Properties predicted by machine learning for known or invented materials

ML-DFT-r2SCAN run on Cs4SnGe8 (space group P1) finished: compression modulus = 12 GPa
ML-r2SCAN+rVV10 with HSE06 band edges run on cubic ScSe(100) on top of cubic InAs(111)A (remark: this method failed a lab check) finished: Schottky barrier Φ_n = -0.4 eV
ML-r2SCAN+U+rVV10 run on orthorhombic Li2VO3 (space group Pmmn, no. 59) (remark: without LO-TO splitting) finished: highest phonon wavenumber at q = 0 (without LO–TO splitting) = 798 cm⁻¹
ML-r2SCAN+rVV10 with HSE06 band edges run on As(0001)/1L Bi2Te3 junction (remark: this method failed a lab check) finished: Schottky barrier Φ_n = -0.6 eV